Surrogate-model predictions

The Pt-on-Si substitution next to the Ni-on-Si substitution in silicon was studied in ML-predicted HSE06 (remark: shallow levels aren't counted), where its energy of the +2/+1 transition below the conduction band bottom equals 1.12 eV.